Compound	Method	Remark	Separation energy per unit area [J/m²]
two-layer IrI3 slab	ML-r2SCAN+rVV10	this method failed a lab check	0.251
bilayer CrPSe3	ML-r2SCAN+rVV10	this method failed a lab check	0.287